Within ML-r2SCAN+rVV10, amorphous Hf60H34Mg6 at 1.725 g/cm³ (remark: a learned potential made the glass) is found to have a formation energy E$_f$ of -0.27 eV atom⁻¹.
Within ML-HSE06, Al$_9$Tl$_5$Ga$_6$P$_{20}$ (#215) is found to have an estimated band gap of 1.62 eV.
Within ML-DD-r2SCANH with spin-orbit coupling, Th$_{10}$Zr$_5$SnO$_{32}$ (#3) is found to have an estimated band gap of 6.40 eV.
Within ML-r2SCAN+rVV10, the (2-1-13) surface of Mo3Te3Br (R-3) is found to have a WF of 5.14 eV.
Within ML-r2SCAN+rVV10, cubic C (100) deposited on Nd$_2$O$_3$ (0001) (remark: this method failed a lab check) is found to have a work of separation of 2.26 J/m^2.
a-(SiO$_2$)$_{0.701}$(Y$_2$O$_3$)$_{0.221}$(Al$_2$O$_3$)$_{0.078}$ was studied in ML-r²SCAN (remark: a learned potential made the glass), where its static dielectric constant ε$_0$ equals 8.8.
Within ML-r²SCAN, AgRu3Be4 (I4/mmm) is found to have a bulk modulus of 195 GPa.
Within ML-r2SCAN+rVV10, amorphous Sb64P19Al17 oxide (remark: a learned potential made the glass) is found to have a density ρ of 4.75 g/cm^3.
Within ML-r²SCAN, the Cs$_3$BiWO$_6$ (3$\bar{1}$$\bar{2}$1) surface (#148) is found to have a surface energy of 0.20 J/m^2.
Ru$_9$Cd$_3$GeSb$_3$S$_{13}$ (#146) was studied in ML-HSE06, where its estimated band gap equals 0.44 eV.
the interface between ScNi$_2$Ga and 6H-SiC (000$\bar{1}$) was studied in ML-r²SCAN, where its interface energy per unit area equals 1.09 J/m^2.
Within ML-r²SCAN, RbAlTiO$_4$ (#33) is found to have a formation energy of -3.05 eV atom⁻¹.
Within ML-G0W0 with spin-orbit coupling, La$_{15}$Bi$_3$Sb$_2$O$_{15}$ (#198) is found to have an estimated band gap of 1.10 eV.
Within ML-r²SCAN, a neutral Sb vacancy (VSb) in Sr$_6$YSbAs$_3$N (#194) (Sb-rich) is found to have a defect formation energy of 3.51 eV.
The (310) surface of Nb4FeC3 (I4/mcm) was studied in ML-r²SCAN, where its WF equals 3.74 eV.
Within ML-r2SCAN+U, the CsNiGaF$_6$ (103) surface (#74) (from the bulk band edges) is found to have an ionization potential of 7.60 eV.
Sr4Al4Ga2WS16 (I-43m) was studied in ML-DD-r2SCANH with spin-orbit coupling, where its estimated band gap equals 3.07 eV.
Within ML-r2SCAN with HSE06's shift, a-(WO$_3$)$_{0.663}$(HfO$_2$)$_{0.194}$(Sc$_2$O$_3$)$_{0.086}$(Al$_2$O$_3$)$_{0.057}$ (remark: a learned potential made the glass; this method failed a lab check) is found to have an estimated E$_{Tauc}$ of 4.26 eV.
Within ML-r2SCAN+rVV10 with HSE06 band edges, Tl (0001) in contact with orthorhombic perovskite-type YAlO$_3$ (100) is found to have an electron Schottky barrier of 2.99 eV.
Within ML-r2SCAN+U+rVV10, Rb$_2$AgLiCl$_6$ (#139) is found to have an estimated band gap of 0.66 eV.
Within ML-HSE06 on a learned potential's paths, Te interstitial migration in Rb$_3$NbTeS$_3$ (#1) (ion charge: 2, path: the easiest) is found to have a migration energy of 0.41 eV.
Within ML-r2SCAN+rVV10, NiAl (110) in contact with Ta-terminated TaN (0001) (tungsten carbide type) (remark: this method failed a lab check) is found to have a work of separation of 4.70 J/m^2.
a-Si$_{0.77}$Zr$_{0.15}$Sc$_{0.08}$O$_{1.238}$N$_{0.481}$ was studied in ML-r2SCAN+rVV10 (remark: a learned potential made the glass), where its formation energy E$_f$ equals -2.51 eV atom⁻¹.
Within ML-r²SCAN, Cs$_2$SnBr$_2$F$_4$ (#139) is found to have a static dielectric constant κ of 5.90.